- BaSrGe₂O₈ (space group F4̄3m): ML-r2SCAN meta-GGA estimated E_g^dir 2.57 eV